compound & symmetry & case & theory & remark & result \\
\hline
non-crystalline MgO-SiO2-Ta2O5 (molar ratio 57.6:37.7:4.7) & - & - & an ML model of a learned potential & - & density 3.4 g/cm³ \\
Hf18Zn6Fe3Pd2 & P-62m & - & ML-r²SCAN+D4 & - & bulk modulus 124 GPa \\
cubic HoNi3Se4 & Pm-3n, No. 223 & - & ML-DFT-r2SCAN & - & formation energy -0.8 eV per atom \\
monoclinic Ti4RhTa3 & Pm, No. 6 & - & ML-DFT-r2SCAN & - & bulk modulus 161 GPa \\
CaF2(111) on top of SrTiO3(110) & - & - & ML-r²SCAN+rVV10 with HSE06 band edges & - & valence offset (film less substrate) -2.9 eV \\
amorphous As55Al34Ti11 oxynitride with 14% N & - & - & an ML model of a learned potential & - & density 3.6 g/cm³ \\
(1 0 1)-oriented tetragonal In4Cr2O surface & I4/mmm, No. 139 & - & ML-r²SCAN+rVV10 & - & surface energy 0.8 J/m² \\
monoclinic LaInO3 & P2_1/m, No. 11 & - & ML-DFT-HSE06 & - & estimated band gap 3.7 eV \\
orthorhombic Y6Ag2Zn & Immm, No. 71 & - & ML-DFT-r2SCAN & - & phonon-limited resistivity at 300 K 197 μΩ cm \\
amorphous B50Si50 at 2.266 g/cm³ & - & - & ML-r²SCAN+rVV10 & a learned potential made the glass & Young's modulus 150 GPa \\
F-43m GaP(100) on Amm2 KNbO3(010) & - & - & ML-r²SCAN+rVV10 with HSE06 band edges & - & valence offset (film less substrate) 3.0 eV \\
GaN channel with an amorphous Ga0.8Zr0.2O1.37N0.15 dielectric & - & - & ML-r²SCAN with hybrid band edges & a learned potential made the glass; this method failed a lab check & electron barrier 0.7 eV \\
(10-11)-oriented hexagonal SrWN2 surface & P6_3/mmc, No. 194 & - & ML-DFT-r2SCAN & - & surface energy 1.1 J/m² \\
hexagonal Zr & P6_3/mmc, No. 194 & isolated Mn impurity & ML-DFT-r2SCAN & - & heat of solution from its element 0.4 eV \\
rhombohedral Li4ZnGa2 & R3m, No. 160 & - & ML-r²SCAN, quasi-harmonic to first order & - & mean linear thermal expansion at 300 K by r2SCAN 30 10⁻⁶/K \\
orthorhombic YPdGe2 & Cmcm, No. 63 & - & ML-DFT-r2SCAN & - & mean linear thermal expansion at 300 K 13 ppm/K \\